| Crystal | Space group | Theory | Estimated band gap [eV] |
|---|---|---|---|
| Nb₃P₄Rh₄W | P6̄m2 | ML-r2SCAN meta-GGA | 0.0 |
| Ir₅Mg₆Pt₂ | P1 | ML-r2SCAN meta-GGA | 0.0 |
| As₂₅Ga₂₇N₂ | P1 | ML-r2SCAN meta-GGA | 0.4 |
| As₄Ir₃La₂Mg | P4̄m2 | ML-r2SCAN meta-GGA | 0.0 |
| Mn3Zn22 | C2/m | ML-r2SCAN meta-GGA | 0.0 |
| NiO₂Pd | I4₁22 | ML-r2SCAN+U | 1.1 |
| CaK₂O₂ | P1̄ | ML-r2SCAN+rVV10 | 2.6 |
| Ca2U2Sb3Se8 | P4mm | ML-r2SCAN+rVV10 | 0.0 |
| Cd₄CuMg₂₄O₃₂V₃ | Immm | ML-r2SCAN+U | 0.5 |
| Cl₁₀K₄OTc₂ | I4/mmm | ML-r2SCAN+rVV10 | 1.7 |
| Au₂CaCu | P4/mmm | ML-r2SCAN meta-GGA | 0.0 |
| Ag₄NiPa | F4̄3m | ML-r2SCAN meta-GGA | 0.0 |